Estimated by a model fitted to DFT

α-quartz SiO2, P on the Si sublattice paired with the Cu_i defect at nearest-neighbour distance
functional: estimated HSE06
remark: shallow levels aren't counted
+2/0 level relative to the VBM: 3.85 eV

wurtzite GaN, first-neighbour pair formed by a single Cd atom replacing Ga and an interstitial N atom
functional: ML-estimated HSE06
remark: shallow levels aren't counted
0/-1 ionization level above the VBM: 2.66 eV

AlN [P63mc], interstitial Pt diffusion, wurtzite, charge +2
functional: estimated r2SCAN
kinetic barrier to long-range diffusion: 1.65 eV

sinoite (Si2N2O), Nb on Si's site next to Se on O's site
functional: ML-predicted HSE06
binding energy (positive if they attract) (Fermi level at the valence band's top): -0.14 eV

CuAu-I ordered InGaAs2, substitutional strontium on the gallium sublattice beside phosphorus on the indium site, an ordered alloy
functional: ML-HSE06
binding energy (positive if they attract) (Fermi level at the conduction band's bottom): 0.79 eV

InP [F-43m], interstitial Mn atoms in the +1 charge state, zinc-blende
functional: ML-r2SCAN
migration barrier: 0.66 eV

4H-SiC, B_Si-N_Si pair
functional: ML-predicted HSE06
remark: shallow levels aren't counted
0/-1 ionization level above the VBM: 2.42 eV

zinc-blende ZnSe, C_Zn substitution paired with a Ta atom occupying a Zn site
functional: ML-HSE06
pair binding energy for a Fermi level at the conduction band's bottom: 0.98 eV

beta-Ga2O3 [C2/m], P on the O sublattice with Be on the Ga sublattice as its nearest neighbour
functional: ML-HSE06
stabilization energy of the pair in Be_Ga(-1) + P_O(+5) → Be_Ga–P_O(+4): 3.37 eV

germanium, indium atom occupying a germanium site paired with an extra, interstitial beryllium atom
functional: ML-estimated HSE06
binding energy associated with In_Ge(-1) + Be_i(+2) → In_Ge–Be_i(+1): 0.86 eV

m-ZrO2, Ta on Zr's site next to interstitial Ni
functional: ML-estimated HSE06
binding energy for Ta_Zr(+1) + Ni_i(+3) → Ta_Zr–Ni_i(+4): -0.53 eV

diamond cubic Si [Fd-3m], N interstitial beside Ag replacing a Si atom
functional: estimated HSE06
defect-pair binding energy for Ag_Si(0) + N_i(0) → Ag_Si–N_i(0): 1.45 eV

α-Al2O3, C on Al's site next to Na on Al's site
functional: estimated HSE06
defect-pair binding energy for C_Al(+1) + Na_Al(-2) → C_Al–Na_Al(-1): 1.74 eV

BN, Ge_int(+1), hexagonal
functional: estimated r2SCAN
diffusion barrier: 0.3 eV

hafnon, HfSiO4, Mo_Hf-Sr_Si complex
functional: estimated HSE06
remark: shallow levels aren't counted
thermodynamic charge transition level (-3/-4) from the valence band: 7.09 eV

ZrSiO4 [I41/amd], migration of interstitial N, zircon-type, charge +1
functional: ML-estimated r2SCAN
migration barrier: 1.92 eV

C [Fd-3m], Si_C-Be_i pair
functional: ML-HSE06
binding energy, neutral complex from neutral partners: 0.08 eV

rutile SnO2 [P42/mnm], complex of a Nb_Sn substitution and S replacing an O atom
functional: surrogate HSE06
remark: shallow levels aren't counted
ε(+5/+3) above the valence band maximum: 0.67 eV

wurtzite BeO, S in place of one O atom next to a missing O atom
functional: estimated HSE06
remark: shallow levels aren't counted
transition level above valence band (-2/-4): 8.89 eV

2H-MoS2 [P63/mmc], nearest-neighbor pair of a Cl_i interstitial and F on the S site
functional: surrogate HSE06
binding energy for all-neutral constituents: 1.26 eV

HfZrO4 [Pc], Ag on Hf's site next to S on O's site, an ordered alloy
functional: ML-predicted HSE06
remark: shallow levels aren't counted
+1/-1 thermodynamic level (from VBM): 2.36 eV

monoclinic HfO2, nearest-neighbor pair of Se replacing an O atom and F at an O site
functional: estimated HSE06
remark: shallow levels aren't counted
position of the +1/-1 level above the VBM: 5.29 eV

Cu2O [Pn-3m], 1NN complex of substitutional Cl on the O site with one La atom in place of a host Cu atom
functional: ML-estimated HSE06
binding energy (attraction positive) for Cl_O(+1) + La_Cu(+1) → Cl_O–La_Cu(+2): 0.17 eV

wurtzite ZnO [P63mc], P on Zn's site next to interstitial H
functional: ML-HSE06
remark: shallow levels aren't counted
+4/+2 ionization level above the VBM: 1.18 eV